Output of a DFT surrogate (not simulated directly):

We ran ML-r2SCAN on a-Ag4Te28Se68 (remark: a learned potential made the glass) and found that its static dielectric constant ε0 is 19.9. When amorphous 89.5SiO2·5.5La2O3·5P2O5 is calculated with ML-r2SCAN (remark: a learned potential made the glass), the static dielectric constant ε0 is 5.26. We ran ML-r2SCAN on amorphous 46Al2O3·32.1SiO2·21.9HfO2 (remark: a learned potential made the glass) and found that its static dielectric constant ε0 is 8.7. We ran ML-r2SCAN on amorphous 56SiO2·32ZrO2·12TiO2 (remark: a learned potential made the glass) and found that its static dielectric constant ε0 is 8.8.